compound; symmetry; system; theory; remark; result
monoclinic InRuO4 (indium ruthenium oxide); P2/c, monoclinic; neutral O vacancy defect, O-rich; ML-r²SCAN; -; formation energy 3.2 eV
monoclinic RbHMoO4; Cc, monoclinic; N at the O position; ML-HSE06; further charges may be stable; transition level above valence band (+1/0) 2.0 eV
monoclinic TlAsS3; C2, monoclinic; -; ML-r²SCAN+U; -; estimated band gap 1.7 eV
orthorhombic intermetallic MoPt4; Immm, orthorhombic; (100) facet; an ML model of the study of adsorption in HSE06 (starting from r²SCAN's structures); -; adsorption energy of S by HSE06 -2.2 eV
monoclinic ZnNbN (zinc niobium nitride); Cm, monoclinic; (60-1) facet; ML-r²SCAN; -; adsorption energy of Cl by r2SCAN -2.2 eV
orthorhombic intermetallic Mg4VIr3; Pmmm, orthorhombic; -; ML-r²SCAN; -; plasma frequency 3.5 eV
Ag2Au2In; C2/c; -; ML-r²SCAN; -; bulk modulus 111 GPa
Al2S3; P-3m1; S vacancy; ML-r²SCAN+rVV10 with HSE06 band edges; further charges may be stable; transition level above valence band (0/-1) 2.5 eV
tetragonal YbBi2O4Cl; P4/mmm, tetragonal; -; ML-r²SCAN; without LO-TO splitting; highest zone-center phonon frequency 545 cm⁻¹
tetragonal Y3Co3Sn2Te7 (yttrium cobalt tin telluride); P4mm, tetragonal; -; ML-r²SCAN; -; formation energy -0.8 eV per atom
VOBr2 bilayer; -; -; ML-r²SCAN+rVV10; this method failed a lab check; work of separation 0.24 J/m²
orthorhombic intermetallic Mg2AgZn; Pmmm, orthorhombic; -; ML-r²SCAN; -; shear modulus 29 GPa